Output of a DFT surrogate:

Task: estimate the ML-r2SCAN on a learned potential's paths result for vacancy-mediated nitrogen self-diffusion in sodium molybdenum nitride (NaMo2N3) in P63/mmc, no. 194 (path: the easiest).
Answer: diffusion energy barrier 2.16 eV

Task: estimate the ML-DFT (r2SCAN) result for Sr3Ta on top of a-SiO2 (remark: a learned potential made the glass).
Answer: unrelaxed interfacial separation energy per unit area 3.01 J/m2

Task: estimate the ML-r2SCAN and r2SCAN+rVV10 result for ordered Al0.5Ga0.5As0.5P0.5 in R3m, no. 160.
Answer: ε(0) 11.0

Q: What does ML-r2SCAN+rVV10 give for the (101) surface plane of lithium zinc tin telluride (Li2ZnSnTe4) in I-42m, no. 121?
A: The valence band maximum below the vacuum level is 5.39 eV.

Q: What does ML-DFT-PBEsol give for AgAsSe in Pmn21, no. 31?
A: The ρ(300 K) is 54 μΩ-cm.

Q: What does ML-r2SCAN with HSE06 band edges give for a MgCu2/diamond (111) stack (remark: this method failed a lab check)?
A: The n-type Schottky barrier height is 4.27 eV.

Q: What does ML-GW (G0W0@HSE06) give for C16H10AgF6N4O2Sb in P-1, no. 2?
A: The estimated bandgap is 4.71 eV.

Q: What does ML-DFT (r2SCAN) give for the (11-2) surface of FeRh5 in C2/m?
A: The workfunction is 5.02 eV.

Q: What does ML-r2SCAN+rVV10 give for Ga3H6C6S4N in P3, no. 143?
A: The CBM effective mass is 1.46 m0.

Task: estimate the ML-r2SCAN+rVV10 result for amorphous Hf78Ti22 oxide (remark: a learned potential made the glass).
Answer: formation energy -3.65 eV atom⁻¹

Task: estimate the ML-r2SCAN+rVV10 result for a HfSiS contact to ML MoS2.
Answer: unrelaxed separation energy per unit area 0.30 J/m2

Q: What does ML-r2SCAN+rVV10 give for strontium cadmium fluoride (Sr2CdF6) in I4/mmm, no. 139?
A: The bulk modulus K is 88 GPa.

Q: What does ML-r2SCAN+rVV10 give for Pt (001) deposited on FeB-type ZrSi (210) (remark: this method failed a lab check)?
A: The work of interfacial separation per unit area is 4.85 J/m2.

Task: estimate the ML-DFT (r2SCAN) result for intermetallic RuFeZn2 in I4/mmm, no. 139.
Answer: bulk modulus K 163 GPa

Q: What does ML-HSE06 + SOC give for AlN/Cd0.0625Zn0.9375O (substrate: Al0.625Ga0.375N(0001)) (remark: this method failed a lab check)?
A: The barrier height for holes going from the first layer to the second layer is -0.82 eV.

Task: estimate the ML-r2SCAN+rVV10 result for SrO (100) [Fm-3m]/Cu2HgSiTe4 (001) [I-42m] (remark: this method failed a lab check).
Answer: interface separation energy 0.69 J/m2

Q: What does ML-r2SCAN+rVV10 give for AlSiYMgOx glass (Al:Si:Y:Mg = 46:19:18:17) (remark: a learned potential made the glass)?
A: The E is 116 GPa.

Q: What does ML-DFT (r2SCAN) give for ordered Hf0.5Ti1.5Sn3O10 in Cmmm, no. 65?
A: The valence-band hole effective mass is 1.74 m0.

Task: estimate the ML-DFT (r2SCAN) result for Co4Hf3Lu3Sr2O18 in Immm, no. 71 (remark: without LO-TO splitting).
Answer: highest phonon wavenumber at q = 0 (without LO–TO splitting) 774 1/cm

Q: What does ML-DFT (r2SCAN) give for titanium tin nitride (Ti3SnN2) in P63/mmc, no. 194?
A: The ρ(300 K) is 44.9 μΩ-cm.

Q: What does ML-r2SCAN+rVV10 give for C14H32F2Te8V2 in P-1, no. 2?
A: The CBM effective mass is 7.8 m0.

Q: What does ML-DFT (r2SCAN) give for palladium tin carbide (PdSnC) in Pca21, no. 29?
A: The ΔEf is -0.07 eV atom⁻¹.

Task: estimate the ML-DFT (r2SCAN) result for AlGa4Cu4Ir in R-3m.
Answer: ΔEf -0.19 eV atom⁻¹

Q: What does ML-DFT (r2SCAN) give for a neutral La vacancy in RbLaS4 in P4/nbm (La-rich)?
A: The defect formation energy is 8.38 eV.